ML estimates for real and hypothetical materials (not simulated directly).

With ML-r²SCAN+rVV10 with HSE06 band edges, we obtain for the RuAl(110)–Bi2Se3 monolayer interface (remark: this method failed a lab check) a Schottky barrier Φn of -0.51 eV.

Calculations on monolayer GeS on Pd(100) with ML-r²SCAN+rVV10 with HSE06 band edges (remark: this method failed a lab check) yield a Schottky barrier Φn of 0.99 eV.

With ML-r²SCAN+rVV10 with HSE06 band edges, we obtain for the Ag(100)–WSi2N4 monolayer interface (remark: this method failed a lab check) a Schottky barrier Φn of 0.61 eV.

With ML-r²SCAN+rVV10 with HSE06 band edges, we obtain for the NbN(100)–Bi2Te3 monolayer interface (remark: this method failed a lab check) a Schottky barrier Φn of -0.89 eV.

Calculations on monolayer TiS3 on Nb(100) with ML-r²SCAN+rVV10 with HSE06 band edges (remark: this method failed a lab check) yield a Schottky barrier Φn of -0.01 eV.

Calculations on monolayer GeS on Ga(010) with ML-r²SCAN+rVV10 with HSE06 band edges (remark: this method failed a lab check) yield a Schottky barrier Φn of 1.03 eV.

Calculations on the Ca2N–GaTe monolayer interface with ML-r²SCAN+rVV10 with HSE06 band edges (remark: this method failed a lab check) yield a Schottky barrier Φn of 0.48 eV.

Calculations on the CoSi2(111)–HfSe2 monolayer interface with ML-r²SCAN+rVV10 with HSE06 band edges (remark: this method failed a lab check) yield a Schottky barrier Φn of 0.29 eV.

Calculations on the ZrTe2–Bi2Se3 monolayer interface with ML-r²SCAN+rVV10 with HSE06 band edges (remark: this method failed a lab check) yield a Schottky barrier Φn of -0.36 eV.

With ML-r²SCAN+rVV10 with HSE06 band edges, we obtain for the Rh(111)–WSSe monolayer (S side down) interface (remark: this method failed a lab check) a Schottky barrier Φn of 0.80 eV.

With ML-r²SCAN+rVV10 with HSE06 band edges, we obtain for the PtTe2–α-In2Se3 monolayer (octahedral In down) interface (remark: this method failed a lab check) a Schottky barrier Φn of -0.41 eV.

With ML-r²SCAN+rVV10 with HSE06 band edges, we obtain for the PtTe2–HfS2 monolayer interface (remark: this method failed a lab check) a Schottky barrier Φn of 0.25 eV.

Calculations on the In(101)–PtSe2 monolayer interface with ML-r²SCAN+rVV10 with HSE06 band edges (remark: this method failed a lab check) yield a Schottky barrier Φn of 0.62 eV.

With ML-r²SCAN+rVV10 with HSE06 band edges, we obtain for the Re(0001)–MoSi2N4 monolayer interface (remark: this method failed a lab check) a Schottky barrier Φn of 0.29 eV.

Calculations on the Pt(100)–BiOI monolayer interface with ML-r²SCAN+rVV10 with HSE06 band edges (remark: this method failed a lab check) yield a Schottky barrier Φn of -0.25 eV.

Calculations on the Zn(10-10)–GeSe monolayer interface with ML-r²SCAN+rVV10 with HSE06 band edges (remark: this method failed a lab check) yield a Schottky barrier Φn of 0.85 eV.

Calculations on the Rh(111)–PtSe2 monolayer interface with ML-r²SCAN+rVV10 with HSE06 band edges (remark: this method failed a lab check) yield a Schottky barrier Φn of 1.17 eV.

With ML-r²SCAN+rVV10 with HSE06 band edges, we obtain for monolayer MoSi2N4 on Ga(010) (remark: this method failed a lab check) a Schottky barrier Φn of 0.79 eV.

Calculations on the Ta2Se–SnS monolayer interface with ML-r²SCAN+rVV10 with HSE06 band edges (remark: this method failed a lab check) yield a Schottky barrier Φn of 0.86 eV.

Calculations on the IrO2(110)–PtSe2 monolayer interface with ML-r²SCAN+rVV10 with HSE06 band edges (remark: this method failed a lab check) yield a Schottky barrier Φn of 1.06 eV.

With ML-r²SCAN+rVV10 with HSE06 band edges, we obtain for the ZrSiSe–phosphorene monolayer interface (remark: this method failed a lab check) a Schottky barrier Φn of 0.95 eV.

With ML-r²SCAN+rVV10 with HSE06 band edges, we obtain for the Cu(111)–α-In2Se3 monolayer (tetrahedral In down) interface (remark: this method failed a lab check) a Schottky barrier Φn of 0.28 eV.

With ML-r²SCAN+rVV10 with HSE06 band edges, we obtain for the RhTe2–MoSSe monolayer (Se side down) interface (remark: this method failed a lab check) a Schottky barrier Φn of 1.19 eV.